Rough figures, taken from calculations and perturbed at random

## o-HfO2 in Pca2_1, defect pair of Ta at the Hf position and Sc at the Hf position
approximate HSE06 hybrid DFT results
remark: some electrons of Sc_Hf–Ta_Hf(-6) may be the host's own; Sc_Hf–Ta_Hf(-6) may not be converged; some electrons of Sc_Hf–Ta_Hf(-8) may be the host's own; Sc_Hf–Ta_Hf(-8) may not be converged
(−6/−8) level relative to the valence band maximum: 6.08 eV

## sinoite (Si2N2O), C at the N position
approximate HSE06 hybrid DFT results
(0/−1) level relative to the valence band maximum: 3.25 eV

## α-Al2O3 in R-3c, defect pair of Ge at the Al position and Ge at the Al position
approximate HSE06 hybrid DFT results
remark: some electrons of Ge_Al–Ge_Al(-4) may be the host's own
(−2/−4) level relative to the valence band maximum: 8.3 eV

## zinc-blende GaAs in F-43m, defect pair of an interstitial Li atom and B at the Ga position
approximate HSE06 hybrid DFT results
E_bind (E_F at the CBM, positive if bound): 0.25 eV

## wurtzite AlN in P63mc, interstitial N next to interstitial N
approximate HSE06 hybrid DFT results
remark: the host may rearrange around N_i–N_i(-4); N_i–N_i(-4) may not be converged
E_bind ((N_i-N_i)^-4 formed from N_i^-3 + N_i^-1, positive if bound): -0.5 eV

## hexagonal GaN, defect pair of S at the N position and Fe at the Ga position
approximate HSE06 hybrid DFT results
E_bind (E_F at midgap, positive if bound): 0.21 eV

## 4H-SiC, defect pair of S at the C position and Mg at the Si position
approximate HSE06 hybrid DFT results
E_bind (E_F at the CBM, positive if bound): 1.49 eV

## h-BN in P63/mmc, C on B's site next to a vacancy of N
approximate HSE06 hybrid DFT results
remark: C_B–v_N can rearrange into a lower defect
E_bind ((C_B-v_N)^-2 formed from C_B^-1 + v_N^-1, positive if bound): 4.15 eV

## hexagonal MoS2 in P6_3/mmc, Ti hopping between interstitial positions, bulk 2H, doubly positive, unpaired electrons: 2
approximate r2SCAN meta-GGA results
remark: r2SCAN's barrier changed by -0.16 eV from the smaller supercell to the larger, so it may not be converged in the cell's size
migration energy in the (0 0 1) plane: 1.17 eV

## monoclinic Ga2O3, defect pair of Sn at the Ga position and F at the O position
approximate HSE06 hybrid DFT results
E_bind ((F_O-Sn_Ga)^0 formed from F_O^+1 + Sn_Ga^+1 + 2 e⁻, positive if bound): -0.11 eV

## β-Si3N4 in P63/m, B on Si's site next to Ge on Si's site
approximate HSE06 hybrid DFT results
remark: some electrons of B_Si–Ge_Si(-3) may be the host's own
E_bind ((B_Si-Ge_Si)^-3 formed from B_Si^-1 + Ge_Si^-2, positive if bound): -0.31 eV

## diamond-cubic Ge in Fd-3m, C on Ge's site next to S on Ge's site
approximate HSE06 hybrid DFT results
E_bind (E_F at midgap, positive if bound): 0.52 eV